Calculated results with some random noise added

Formula & Symmetry & Case & Method & (+/2+) level relative to the valence band maximum [eV] \\
\hline
wurtzite GaN & P63mc & Fe on Ga's site next to a vacancy of N & approximate HSE06 & 1.06 \\